Estimated by a model fitted to DFT

1. rhombohedral perovskite LaCuO3(01-12) on hexagonal MgTe(11-20): surrogate r²SCAN+rVV10 (remark: this method failed a lab check: work of separation) interfacial work of separation 2 J/m2
2. hexagonal Al5C3N(0001) on cubic Rb2Se(111): surrogate r²SCAN+rVV10 interfacial work of separation 0.3 J/m2
3. P6/mmm NbAu2(10-10) on Pnma PdGe(011): surrogate r²SCAN+rVV10 interfacial work of separation 3.4 J/m2
4. hexagonal Pt2Si3(0001) on trigonal Ti6O(0001): surrogate r²SCAN+rVV10 interfacial work of separation 4.2 J/m2